1. Ca3YO3N [I-42m]: ML-r²SCAN+SOC valence spin splitting 0.0 meV
2. HgBaSeTe [R3m]: ML-r²SCAN+SOC valence spin splitting 2.0 meV